Estimated by a model fitted to DFT

## zinc-blende gallium arsenide in F-43m, pair made of gallium-site silver and the hydrogen interstitial (Ag_{Ga}–H_{i})
surrogate DFT-HSE06 results
pairing energy for (Ag_{Ga}–H_{i})^{-} from Ag_{Ga}^{2-} + H_{i}^{+} (isolated defects minus complex): 1.25 eV

## 3C-silicon carbide, pair made of silicon-site bismuth and silicon-site copper (Bi_{Si}–Cu_{Si})
ML-DFT-HSE06 results
pairing energy for (Bi_{Si}–Cu_{Si})^{+} from Bi_{Si}^{+} + Cu_{Si}^{0} (isolated defects minus complex): 0.07 eV

## InGaZnO4 in P2/m, Cd on In's site next to Re on In's site, an ordered alloy
estimated DFT-HSE06 results
remark: shallow levels aren't counted
(2+/3+) level relative to the valence band maximum: 1.46 eV

## CuAu-I ordered InGaAs2 in P-4m2, pair made of indium-site magnesium and gallium-site phosphorus (Mg_{In}–P_{Ga}), ordered alloy phase
estimated DFT-HSE06 results
pairing energy for Fermi energy at the conduction band edge (isolated defects minus complex): 0.36 eV

## diamond cubic Si in Fd-3m, interstitial H next to interstitial Li
ML-DFT-HSE06 results
remark: shallow levels aren't counted
(0/2+) level relative to the valence band maximum: 0.09 eV

## hafnon (hafnium silicate), pair made of hafnium-site cadmium and silicon-site manganese (Cd_{Hf}–Mn_{Si})
ML-predicted DFT-HSE06 results
remark: shallow levels aren't counted
(0/+) level relative to the valence band maximum: 1 eV

## theta-alumina, pair made of aluminum-site gallium and the lithium interstitial (Ga_{Al}–Li_{i})
estimated DFT-HSE06 results
pairing energy for neutral defects (isolated defects minus complex): 0.27 eV

## zinc-blende indium phosphide, interstitial nickel diffusion, 1+ charge state
surrogate DFT-HSE06 results
migration barrier: 0.58 eV

## hexagonal lanthanum oxide, pair made of lanthanum-site carbon and oxygen-site carbon (C_{La}–C_{O})
ML-predicted DFT-HSE06 results
pairing energy for (C_{La}–C_{O})^{-} from C_{La}^{+} + C_{O}^{2-} (isolated defects minus complex): 3.06 eV

## β-gallium oxide in C2/m, pair made of gallium-site sodium and the potassium interstitial (Na_{Ga}–K_{i})
ML-DFT-HSE06 results
remark: shallow levels aren't counted
(-/0) level relative to the valence band maximum: 1.02 eV

## diamond (carbon), pair made of a substitutional hydrogen atom and a substitutional magnesium atom (H_{C}–Mg_{C})
surrogate DFT-HSE06 results
remark: shallow levels aren't counted
(3-/2-) level's depth below the conduction band minimum: 0.99 eV

## monoclinic HfO2 in P21/c, interstitial H next to interstitial Li
estimated DFT-HSE06 results
pairing energy for neutral defects (isolated defects minus complex): 3.36 eV

## alpha-quartz SiO2 in P3221, C on Si's site next to Sc on Si's site
estimated DFT-HSE06 results
pairing energy for (C_{Si}–Sc_{Si})^{-} from C_{Si}^{0} + Sc_{Si}^{-} (isolated defects minus complex): 0.73 eV

## MgO in Fm-3m, Li on Mg's site next to Re on Mg's site
ML-predicted DFT-HSE06 results
remark: shallow levels aren't counted
(2-/-) level's depth below the conduction band minimum: 0.19 eV

## wurtzite GaN in P63mc, vacancy of N next to interstitial F
estimated DFT-HSE06 results
pairing energy for (V_{N}–F_{i})^{0} from V_{N}^{+} + F_{i}^{-} (isolated defects minus complex): 1.72 eV

## cubic Sc2O3 in Ia-3, Si on Sc's site next to interstitial vanadium (V, which isn't a vacancy)
estimated DFT-HSE06 results
pairing energy for (Si_{Sc}–vanadium_{i})^{+} from Si_{Sc}^{+} + vanadium_{i}^{0} (isolated defects minus complex): 1.04 eV